Provenance: each value below was estimated by a machine-learned model emulating the named method, and none was calculated or measured. Some random noise has been added.

According to ML-predicted r2SCAN, the impurity-modified work of separation for the CuZn(110)/TaSi2(11-21) (C40 structure) junction incorporating N at an areal density of 5.2 nm^-2 (remark: not checked against measurements) equals 1.27 J/m2.
If ML-predicted HSE06 is used for Si occupying one O site and an interstitial Co atom in adjacent positions in the cuprite Cu2O lattice (remark: all defects neutral), the resulting binding energy is 2.0 eV.
As for the first-neighbour pair formed by interstitial Mo and the Li-on-Al substitution in rhombohedral LaAlO3, the neutral-pair binding energy with ML-predicted HSE06 comes out at 7.5 eV.
ML-predicted r2SCAN predicts the separation energy per unit area (after relaxation, impurity kept on the side that minimizes the energy) for CuAu(101) deposited over Cl at a dose of 1.3e15 cm^-2 on Ru-ended RuSi(111) (caesium chloride structure) (remark: not checked against measurements) to be 1.07 J/m2.
According to ML-predicted HSE06, the association energy (energy released on pairing, with all species neutral) for SnO2 containing the Se_O substitutional defect and W substituting for Sn as nearest neighbours equals 0.3 eV.
What does ML-predicted HSE06 give for the binding energy (energy released when two neutral defects form a neutral pair) of substitutional C adjacent to Na on a host lattice site in Si (Fd-3m)? 1.36 eV.
[ML-predicted HSE06] The binding energy for Si at a site normally held by P immediately neighbouring a single Ta interstitial in InP (F-43m) (remark: all defects neutral) is 2.3 eV.
The ML-predicted HSE06 data give the pair binding strength (energy by which the neutral pair lies below its separate neutral constituents) for a single Sb atom replacing Si directly beside an extra Ni atom between lattice sites in SiGe, ordered as zinc blende (the real alloy is random) as about 0.1 eV.
With exchange and correlation described by ML-predicted HSE06, the defect-defect binding energy for a complex of a vacant F site and one Ge atom in place of a host Ca atom at nearest-neighbour separation in fluorite CaF2 (remark: all defects neutral) is about 0.8 eV.
For reference, the ML-predicted HSE06 pair binding energy for an interstitial W atom and interstitial Cr in adjacent positions in the Ge lattice (remark: all defects neutral) is 1.8 eV.
This section concerns the Sn(100)/C40-type TaSi2(10-11) interface after the addition of 10.8 atoms/nm² of Ti (remark: this method has passed no lab check, and failed one on pairs that react), whose relaxed separation work (lower of the values for leaving the impurity on the film or on the substrate) in ML-predicted r2SCAN+rVV10 is 3.2 J/m².
The ML-predicted HSE06 data give the binding energy (energy released when two neutral defects form a neutral pair) for a pair of adjacent defects in monolayer WSe2 comprising F substituting for Se and an extra O atom on the monolayer as 1.93 eV.
Evaluating the binding energy (separated minus paired, all defects neutral) for C substituting for Si next to substitutional Mg on the Si site in SiGe, ordered as zinc blende (the real alloy is random) with ML-predicted HSE06 gives 0.2 eV.
The ML-predicted r2SCAN result for the minimum segregation energy (interface minus semiconductor interior, at the most favourable site) of one Sb atom in place of a host Si atom at the boundary between Si(001) and a film of amorphous HfTiO4 (remark: an idealized interface; a learned potential made the glass) is -0.51 eV.
In the case of a complex of Ga at a site normally held by Si and Ru occupying one Si site at nearest-neighbour separation in SiGe, ordered as zinc blende (the real alloy is random), the defect binding energy (pair and separate parts all uncharged, positive means bound) from ML-predicted HSE06 is about 0.4 eV.
The ML-predicted r2SCAN interfacial segregation energy (energy at the preferred interface site, taking the semiconductor interior as zero) for C at an interstitial site at the Ge(111) face beneath a layer of Be (remark: an idealized interface) is -2.1 eV.
Density functional theory with ML-predicted r2SCAN puts the segregation energy (energy change on moving the dopant from inside the semiconductor to its most stable interface site) for substitutional As at the interface that Si(001) forms with Au (remark: an idealized interface) at about -0.7 eV.
